Estimates for ideal, clean interfaces

orthorhombic ZrSi2(010)/tetragonal Cu2ZnSnSe4(001) junction by ML-predicted r2SCAN+rVV10 (remark: this method failed a lab check: work of separation) → work of interfacial separation 2.56 J/m^2